Rough figures, taken from calculations and perturbed at random.

The binding energy (positive if they attract) (between neutral defects) for As on Te's site next to P on Te's site in zinc-blende CdTe (F-43m), according to approximate HSE06, is about 0.33 eV.
In approximate r2SCAN, the segregation energy (from the interior of AlN) associated with Te incorporated on the N sublattice at the AlN-on-GaN(0001) interface (2.85×10¹⁴/cm²) is -1.28 eV.
The predicted segregation energy per defect for the Ru (11-23) GB + S interstitial (site #2), using approximate r2SCAN (VASP, on a learned potential's structure, cutoff ev: 450, mesh ang: 32, semicore: True), is about -2.5 eV.
The predicted binding energy (positive if they attract) (between neutral defects) for a nearest-neighbor v$_{\mathrm{Sr}}$–H$_{\mathrm{i}}$ pair in antiferrodistortive SrTiO$_{3}$ (remark: sensitive to the host's soft mode; the perfect host can distort, which the reference lacks; the host may rearrange around v_Sr(0)), using approximate HSE06, is 2.8 eV.
Going by approximate HSE06, the transition level above valence band (-4/-5) for La on Hf's site next to Ta on Hf's site in HfO2 (Pca21) (remark: some electrons of La_Hf–Ta_Hf(-4) may be the host's own; La_Hf–Ta_Hf(-4) may not be converged; some electrons of La_Hf–Ta_Hf(-5) may be the host's own; La_Hf–Ta_Hf(-5) may not be converged) should be about 5.58 eV.
Going by approximate HSE06, the binding energy (positive if they attract) (S_N(+1) + S_N(+1) → S_N–S_N(+2)) for S on N's site next to S on N's site in wurtzite AlN (P63mc) should be about -1.02 eV.
Approximate HSE06 predicts the transition level above valence band (+1/0) for a nearest-neighbor Be$_{\mathrm{Ga}}$–F$_{\mathrm{O}}$ pair in monoclinic Ga$_{2}$O$_{3}$ to be about 0.48 eV.
For PtSSe/HfS$_{2}$ bilayer, approximate r2SCAN+rVV10 with HSE06 band edges gives the electron barrier from the lower sheet into the upper as 0.90 eV.
With approximate r2SCAN+rVV10 with HSE06 band edges, the hole barrier for a film of cubic ScPt (110) on monoclinic Ta$_{2}$O$_{5}$ (110) (remark: this method failed a lab check: a barrier's change between two metals on one substrate) is 4.40 eV.
For a nearest-neighbor C$_{\mathrm{i}}$–C$_{\mathrm{i}}$ pair in C (#227), approximate HSE06 gives the binding energy (positive if they attract) (Fermi level at the valence band's top) as 5.30 eV.
Modelling Sb incorporated on the As sublattice at the AlAs-on-GaAs(001) interface (1.56×10¹⁴/cm²) with approximate r2SCAN, one finds that the segregation energy (from the interior of AlAs) is -0.36 eV.
For the tetragonal AlInAs$_{2}$ (100) [zincblende (110)]/tetragonal La$_{2}$O$_{2}$Te (103) heterojunction, the approximate r2SCAN+rVV10 with HSE06 band edges valence offset (film less substrate) is about 0.94 eV.
Here the electron barrier from the first layer into the second for the GaAs/In$_{0.25}$Al$_{0.75}$As$_{0.4375}$P$_{0.5625}$ heterojunction, coherently strained to (001)-oriented GaAs is given by approximate HSE06 + SOC as 0.01 eV.
The unrelaxed work of separation for largely disordered AlBe on amorphous ZrO2 with 2 O/nm² between them (remark: a learned potential made the glass), according to approximate r2SCAN, is about 3.64 J/m².
Within the approximate r2SCAN approximation, the vacancy formation energy for vacancy-assisted diffusion of substitutional Ag on Nb sites in Nb (#229, bcc) takes the value 3.56 eV.
Going by approximate r2SCAN (Ansatz, on a learned potential's structure, mesh ang: 32), the segregation energy per defect for a Σ27(115) grain boundary in Rh with H at interstitial site 2 and substitutional P at the tight site should be -0.4 eV.
